ML-HSE06 hybrid DFT gives amorphous 87SiO2·10.2Ta2O5·2.8Y2O3 (remark: a learned potential made the glass) an estimated E_gap (incl. tail states) of 5.35 eV.
ML-r2SCAN meta-GGA predicts that a dilute S solute in cubic elemental manganese (Mn) in I-43m has a ΔH_sol (elemental solute reference) of -0.59 eV.
an ML model of the study of adsorption in HSE06 (starting from r²SCAN's structures) predicts that rhombohedral LaSn2N(10-14) surface in R-3m has a ΔE_O* (HSE06) of -0.34 eV.
an ML model of a dielectric-dependent hybrid + spin-orbit coupling predicts that the PbHfO3–KTaO3 heterointerface, pseudomorphic on LaScO3(001) (remark: this method failed a lab check) has a hole barrier from the first layer into the second layer of 0.81 eV.
ML-r2SCAN meta-GGA gives orthorhombic Zr22Cu3PbSe11 in Amm2 an estimated bandgap of 0.00 eV.
ML-r²SCAN+rVV10 predicts that orthorhombic Ba2ZnAs2(010) with a β-MoTe2(001) overlayer (remark: this method failed a lab check) has an interfacial work of separation of 0.56 J m⁻².
ML-HSE06 hybrid DFT gives orthorhombic BeCaSnO4 in Cmce an estimated bandgap of 4.53 eV.
ML-HSE06 + spin-orbit coupling gives the Ge–InAlP (68.75% In) heterointerface, pseudomorphic on C(001) (remark: this method failed a lab check) an electron barrier from the first layer into the second layer of 0.18 eV.
ML-r2SCAN meta-GGA gives a Zr2Cu contact to GaSb(110) an interfacial energy of -0.44 J m⁻².
ML-r²SCAN+rVV10 with HSE06 band edges gives ML SnSe contacted by HfTe2 (remark: this method failed a lab check) an n-type Schottky barrier height of 1.44 eV.
ML-r2SCAN meta-GGA predicts that LaRh3Al2 in P6/mmm has a ħω_p of 5.19 eV.
ML-r2SCAN meta-GGA predicts that orthorhombic Th3Cd2C(110) surface in Cmmm has a surface energy per unit area of 1.09 J m⁻².
ML-r²SCAN+D3 gives amorphous Ga27Te73 (remark: a learned potential made the glass) an energy of formation (E_form) of -0.14 eV/atom.
ML-r²SCAN with HSE06's shift gives amorphous Si0.86B0.14O1.333N0.398 (remark: a learned potential made the glass; this method failed a lab check) an estimated Tauc-plot optical bandgap of 5.68 eV.
ML-r²SCAN+U+rVV10 gives Na2ZnMnCl6 in R3 an effective mass (holes) of 5.1 mₑ.
ML-r²SCAN with HSE06's shift predicts that amorphous Si0.7Al0.13W0.09B0.08O0.794N0.794 (remark: a learned potential made the glass; this method failed a lab check) has an estimated Tauc-plot optical bandgap of 4.02 eV.
an ML model of the study of a defect (r²SCAN, against HSE06's band edges) predicts that gadolinium incorporated on the calcium sublattice in hexagonal calcium zinc oxysulfide (CaZnOS) in P6_3mc (remark: further charges may be stable) has a defect formation energy at mid-gap under the most favorable growth conditions of -0.30 eV.
ML-r²SCAN+rVV10 on a learned potential's paths predicts that migration of the indium interstitial in cubic ordered In0.125Al0.875Sb in F-43m (ion charge: 3, path: the easiest) has an E_mig of 0.74 eV.
ML-r²SCAN+rVV10 with HSE06 band edges gives hexagonal Ta4AlC3(0001) on top of orthorhombic RuAs2(010) (remark: this method failed a lab check) an n-type Schottky barrier height of -0.06 eV.
ML-r2SCAN meta-GGA gives Cd16Te3P8Se in P21 an estimated bandgap of 0.60 eV.
ML-r2SCAN meta-GGA gives rhombohedral SbZn2TaO6 in R3 (at T = 300 K) an isotope-pure lattice thermal conductivity (LTC) of 1.47 W m-1 K-1.
ML-r²SCAN with HSE06 band edges predicts that a boron vacancy in monoclinic GeSiB5 in C2 (at the allowed chemical potentials that minimize its formation energy) (remark: further charges may be stable) has a defect formation energy at mid-gap of 3.48 eV.
ML-r²SCAN+U predicts that Sr4Bi4Cr2Nb4O23 in P-1 has an electron effective mass m* of 0.89 mₑ.
ML-r²SCAN+rVV10 gives triclinic La2ScB3N6 in P-1 a shear modulus G of 71 GPa.